Estimates, from a fitted model

Columns: ML-estimated band gap [eV]; ML-estimated average atomic volume [Å³]; ML-estimated bulk modulus [GPa]; ML-estimated formation enthalpy [eV/atom]
Mg₀.₂Zn₀.₈Cl₂: 6.1 25.0 19.0 -1.58
Cd3Sb2S7: 2.0 23.7 32.8 -0.49
As₃K₂NaSe₆: 1.9 28.6 17.4 -0.64
Ca₀.₉₂Ba₀.₀₈I₂: 5.8 41.4 14.9 -1.86
Sm₁.₈₈Y₀.₁₂Te₃: 0.71 31.2 56 -1.64
TiS₁.₉₇O₀.₀₃: 0.78 19.17 44.9 -1.45
RbSe₄SiSm: 2.6 29.3 23.4 -1.45
Dy₈La₂S₁₅ (#110): 2.3 23.1 78 -2.37
FeKO₄Pd₂: 1.1 14.45 82 -1.21
Ca₀.₉Sr₀.₁Ga₂Se₄ (#70): 2.7 25.6 37.4 -1.18
K₂ZnIn₀.₂Al₀.₈S₄H: 3.7 23.1 22.8 -1.16
AgGa₅S₈: 2.9 21.5 48.5 -0.85
HoGaO3: 5.1 11.61 188 -3.14
Fe₀.₂V₀.₈Cl₃: 2.3 23.3 15.8 -1.40
Ag2TeO4: 2.1 14.01 80 -0.75
RbLiZnS2 (P-3m1): 3.8 21.9 37.2 -1.35
SnSe2O3F2: 3.0 16.21 30.6 -1.36
Ag₂BaS₄Ti: 1.7 23.5 41.1 -1.19
ClGe₃NaS₁₀Sr₄: 3.0 24.6 40.0 -1.52
Nd₃CH₅: 1.2 13.80 71 -0.70
KLu₃S₅: 2.6 24.4 56 -2.20
CaLa₂Se₁₀Zr₃: 1.0 24.8 65 -1.85
As₂Ga₂Sr: 0.74 24.1 60 -0.76
La2Mn2Se1.96S0.04O3: 1.5 17.92 77 -2.53